Estimated by a model fitted to DFT

Task: estimate the estimated HSE06 result for a manganese atom occupying a hafnium site paired with tantalum on the hafnium site in polar orthorhombic HfO2.
Answer: binding energy (positive if they attract) (Mn_Hf(-3) + Ta_Hf(-3) → Mn_Hf–Ta_Hf(-6)) -0.82 eV

Task: estimate the ML-predicted HSE06 result for the nearest-neighbour pair of Li at a site normally held by Ga and Y occupying one Ga site in wurtzite GaN.
Answer: binding energy (positive if they attract) (Li_Ga(+1) + Y_Ga(0) → Li_Ga–Y_Ga(+1)) 0.41 eV

Task: estimate the ML-DFT-HSE06 result for a vanadium interstitial neighboring a Sc atom occupying a Zr lattice site in monoclinic zirconia.
Answer: binding energy (positive if they attract) (between neutral defects) 3.96 eV

Task: estimate the ML-HSE06 result for In at a site normally held by Al with substitutional W on the Al site as its nearest neighbour in α-Al2O3.
Answer: binding energy (positive if they attract) (In_Al(-1) + W_Al(-2) → In_Al–W_Al(-3)) 0.66 eV

Q: What does ML-HSE06 give for the Fe-on-Al substitution next to S at a site normally held by N in wurtzite AlN (space group P63mc)?
A: The pair binding energy for a Fermi level at the valence band's top is -0.16 eV.

Q: What does ML-HSE06 give for N on As's site next to interstitial K in zinc-blende GaAs?
A: The binding energy evaluated at mid-gap is -0.03 eV.

Task: estimate the estimated HSE06 result for a potassium interstitial beside substitutional tellurium on the carbon sublattice in diamond.
Answer: binding energy (positive if they attract) (Te_C(0) + K_i(+1) + 2 e⁻ → Te_C–K_i(-1)) 1.54 eV